Surrogate-model predictions

According to ML-predicted r²SCAN+rVV10, AlB2-type ThNi2 (0001) with a cubic VN (100) overlayer has a work of interfacial separation of 2.9 J m-2.

According to ML-predicted r²SCAN+rVV10, tetragonal InGaAs2 (112) [zincblende (110)] with a rhombohedral Ni3Se2 (11-20) overlayer (remark: this method failed a lab check: work of separation) has a work of interfacial separation of 2.1 J m-2.

At the ML-predicted r²SCAN+rVV10 level, marcasite-type CuSe2 (001) with a WC-type MoP (10-11) overlayer shows a work of interfacial separation of 2.3 J m-2.

At the ML-predicted r²SCAN+rVV10 level, C2/c MgGeO3(110) on C2/c Ba2ZnO3(001) shows a work of interfacial separation of 1.3 J m-2.

According to ML-predicted r²SCAN+rVV10, Pna21 BeSiN2(010) on Fm-3m ZrO2(110) has a work of interfacial separation of 2.1 J m-2.

At the ML-predicted r²SCAN+rVV10 level, fcc Cu (110) with a hexagonal Ti3Se4 (11-20) overlayer shows a work of interfacial separation of 1.2 J m-2.

At the ML-predicted r²SCAN+rVV10 level, tetragonal TeO2 (110) with a cubic GaP (111)A overlayer shows a work of interfacial separation of 1.1 J m-2.

At the ML-predicted r²SCAN+rVV10 level, tetragonal Co2B (101) with a trigonal TiTe2 (0001) overlayer shows a work of interfacial separation of 1.4 J m-2.